Estimates, from a fitted model

# ML-estimated electrical resistivity ρ [μΩ cm]; ML-estimated fusion temperature [K]; ML-estimated total thermal conductivity [W/(m K)]; ML-estimated Debye temperature [K]; ML-estimated bulk modulus [GPa]
Sc$_2$BN$_2$ (#139) 45.6 2347 27 736 193
Sm(AlGe)$_2$ 29.5 1338 29 312 77
Fe$_2$Ge 129 1242 9 362 155
EuAl$_4$Ge$_2$O (#166) 158 1340 4.7 337 76
In2As 59 670 14 179 48.6
CeZrFe$_4$Si$_4$ 127 1816 5.0 487 150
CaAs$_{12}$Os$_4$ 732 1601 3.6 350 142
LuAsPt 135 1956 3.9 240 138
Ni$_3$Si$_2$S$_2$ 51 1126 17 391 109
BaNiIn4 28.9 996 27 211 52
KSbAu (#194) 75 924 1.3 172 30.1
TaSiP 78 2083 19 489 190
SbRh$_{0.9}$NiIr$_{0.1}$ 49.8 1416 17 295 165
SrNi$_{0.9}$Co$_{1.1}$As$_2$ 65 1315 13 251 65
Pr(Sb$_3$Co)$_4$ (#204) 128 1220 3.3 298 91
Sb$_2$AuFe 72 961 12 215 91